Output of a DFT surrogate for real and hypothetical materials

1. W₀.₆₈Ti₀.₃₂O₂.₆₈ glass: ML-r2SCAN+rVV10 (remark: a learned potential made the glass) Young modulus 47 GPa